{"compound": "Hf2RhO5", "space_group": "Aea2, No. 41", "method": "ML-r2SCAN+U", "ZPE [meV atom⁻¹]": 64.5}
{"compound": "Al2GaInO6", "space_group": "C2/c, No. 15", "method": "ML-r2SCAN+rVV10", "ZPE [meV atom⁻¹]": 79}
{"compound": "palladium(IV) oxide", "space_group": "C2/m, No. 12", "method": "ML-r2SCAN+U", "ZPE [meV atom⁻¹]": 78}
{"compound": "SnZnCu2TeSe3", "space_group": "Cm, No. 8", "method": "ML-r2SCAN+rVV10", "ZPE [meV atom⁻¹]": 25.5}
{"compound": "Te2S5", "space_group": "P212121", "method": "ML-r2SCAN+rVV10", "ZPE [meV atom⁻¹]": 35.0}
{"compound": "Os2CaGe2", "space_group": "I4/mmm, No. 139", "method": "ML-DFT (r2SCAN)", "ZPE [meV atom⁻¹]": 31.4}
{"compound": "dipotassium dimolybdate", "space_group": "P-1, No. 2", "method": "ML-DFT (r2SCAN)", "ZPE [meV atom⁻¹]": 64.9}
{"compound": "BiAg5V2TeO8", "space_group": "R3m, No. 160", "method": "ML-DFT (r2SCAN)", "ZPE [meV atom⁻¹]": 50.8}
{"compound": "Ac4V2O11", "space_group": "P-1", "method": "ML-DFT (r2SCAN)", "ZPE [meV atom⁻¹]": 60.8}
{"compound": "PdGeCl6", "space_group": "P2_1/m, No. 11", "method": "ML-DFT (r2SCAN)", "ZPE [meV atom⁻¹]": 34.6}
{"compound": "HgCo2GeTe3S", "space_group": "Cm, No. 8", "method": "ML-r2SCAN+rVV10", "ZPE [meV atom⁻¹]": 27.6}
{"compound": "Tl2Cr2AsRuS5", "space_group": "P6_3, No. 173", "method": "ML-DFT (r2SCAN)", "ZPE [meV atom⁻¹]": 37.3}
{"compound": "NaNd2HO3", "space_group": "Immm", "method": "ML-DFT (r2SCAN)", "ZPE [meV atom⁻¹]": 68.6}
{"compound": "Sn4SrO9", "space_group": "P321, No. 150", "method": "ML-DFT (r2SCAN)", "ZPE [meV atom⁻¹]": 66.3}
{"compound": "rhombohedral erbium oxide fluoride", "method": "ML-DFT (r2SCAN)", "ZPE [meV atom⁻¹]": 54.7}
{"compound": "Hf7Cr8CoF48", "space_group": "P-1, No. 2", "method": "ML-r2SCAN+rVV10", "ZPE [meV atom⁻¹]": 51.7}